These calculated values have been blurred a little, so none is exact

We ran approximate HSE06 on interstitial N in monoclinic HfO2 (remark: N_i can rearrange into a lower defect) and found that its transition level for +2/+1 relative to the VBM is 1.66 eV.